crystal  symmetry  system  functional  remark  result
β-AlGaO3/β-Al0.75In0.5Ga0.75O3 interface, pseudomorphic on β-Al0.75Ga1.25O3(001)  -  -  an ML model of a dielectric-dependent hybrid + spin-orbit coupling  this method failed a lab check  electron barrier from β-AlGaO3 into β-Al0.75In0.5Ga0.75O3 -1.0 eV
melt-quenched amorphous SiC1.136N0.136 (2.439 g/cm3)  -  -  ML-r²SCAN+rVV10  a learned potential made the glass  formation energy 0.2 eV atom⁻¹
BiInO3  P-3  -  ML-HSE06  -  predicted band gap Eg 3.7 eV
Y2Co3P4 (yttrium cobalt phosphide)  P-4m2, #115  -  ML-r2SCAN  -  bulk modulus B0 146 GPa
In(101) on a trigonal boria-structured B2O3(01−11) substrate  -  -  ML-r²SCAN+rVV10 with HSE06 band edges  -  barrier height ΦBn 2.7 eV
SrCa3Mg3CuO8  Cc, #9  -  ML-r²SCAN+U and HSE06  -  static relative permittivity 16
cubic RbCl(100) with a cubic RuS2(100) overlayer  -  -  ML-r²SCAN+rVV10 with HSE06 band edges  -  hole barrier from RuS2 into RbCl 2.2 eV
Ti9O2Sr4(11-23) surface  P-3c1, #165  -  ML-RPBE  -  H adsorption energy (RPBE) -0.9 eV
Ca5Sm2Fe  P21/m  -  ML-PBEsol  -  shear modulus of elasticity 11 GPa
In0.125Ga0.875As/AlAs on AlAs0.9375P0.0625(001)  -  -  ML-HSE06 + spin-orbit coupling  this method failed a lab check  hole barrier from In0.125Ga0.875As into AlAs 0.6 eV
SrAlSnH (strontium aluminum tin hydride)  P-1, #2  -  ML-r2SCAN  without LO-TO splitting  highest Γ-point phonon frequency 1439 cm⁻¹
K8AgH24Au3  P-3c1, #165  -  ML-r2SCAN  -  static relative permittivity 7
Sc3PtGa3 intermetallic  Cmcm, #63  -  ML-r2SCAN  -  room-temperature resistivity 66 μΩ-cm
CaMg2As2 (calcium magnesium arsenide)  P-3m1, #164  Li-for-Mg substitution (Li_Mg)  ML-r²SCAN with HSE06 band edges  further charges may be stable  transition level ε(0/-1) measured from the VBM 0.0 eV
TlTiF6 (thallium titanium fluoride)  Pnma, #62  -  ML-r²SCAN+U and HSE06  -  static relative permittivity 13
Li2CaUSe4  P2/m  -  ML-r2SCAN  -  hole effective mass mh* 1.7 m0
ZrOSe  P2_13, #198  -  ML-r2SCAN  without LO-TO splitting  highest Γ-point phonon frequency 523 cm⁻¹
film of cubic CaO(100) on monoclinic TiS3(001)  -  -  ML-r²SCAN+rVV10  this method failed a lab check  work per unit area to separate the interface into two free surfaces 0.4 J/m^2
KAsSe2  Cc, #9  -  ML-r²SCAN and r²SCAN+rVV10  -  static relative permittivity 8
Ti2SiAs  Pbam, #55  -  ML-r2SCAN  -  predicted band gap Eg 0.0 eV
NaBeCl3  P-1  -  ML-r²SCAN+rVV10  -  CBM effective mass 0.4 m0
SrTi2O5 (strontium titanium oxide)  Pnma, #62  -  ML-r2SCAN  -  hole effective mass mh* 6 m0
1L MoSi2N4/Cr(110) interface  -  -  ML-r²SCAN+rVV10 with HSE06 band edges  this method failed a lab check  barrier height ΦBn 0.0 eV
PdZn intermetallic  Pm-3m, #221  neutral Pd monovacancy (V_Pd), Pd-rich regime  ML-r2SCAN  -  defect formation energy 1.5 eV
film of cubic TiNiSn(110) on tetragonal BaHfN2(001)  -  -  ML-r²SCAN+rVV10  this method failed a lab check  work per unit area to separate the interface into two free surfaces 1.1 J/m^2
Mg(0001) on a MnP-structured PtSi(111) substrate  -  -  ML-r²SCAN+rVV10  this method failed a lab check  reversible work per unit area to separate the interface into two free surfaces 2.1 J/m^2
Hf3MoC4  Cmmm  (021) surface  ML-r2SCAN  -  E_vac − EF 3.5 eV
K2Tl3PuO6 (potassium thallium plutonium oxide)  C2/m, #12  -  ML-r2SCAN  -  CBM effective mass 4 m0
Cu3O2(PO4)  Cmc2_1, #36  -  ML-r2SCAN  -  hole effective mass mh* 7 m0
La2H4Se  R-3m, #166  -  ML-r2SCAN  -  hole effective mass mh* 0.6 m0
YAs contact to InAlP2(001)  -  -  ML-r2SCAN  -  interfacial energy 0.2 J/m^2
orthorhombic Zn2SnO4(010) [spinel (110)] with a tetragonal Ba2OTe(001) overlayer, fit 3  -  -  ML-r²SCAN+rVV10 with HSE06 band edges  -  hole barrier from Ba2OTe into Zn2SnO4 1.4 eV